Surrogate-model predictions (not calculations).

When O migration by the vacancy mechanism in Na2Zn2TeO6 in C2/m (charge: -2, path: the easiest) is calculated with ML-HSE06 on a learned potential's paths, the diffusion barrier is 0.92 eV.